Estimates, from a fitted model

ML-estimated band gap [eV]
hexagonal Cd0.97Mn0.03Se (P6_3mc, no. 186) is 1.9
Zn0.14Mg0.86Ga2O4 is 5.3
Cs3Sb1.44Bi0.56Br9 is 2.4
CsSc(SO4)2 is 6.0
Ca2MgO2Cl2 is 6.2
Ca2.97Mg0.03PN is 1.6
KPb2Br5 (I4/mcm) is 3.5
Zn2SiBr8 is 4.9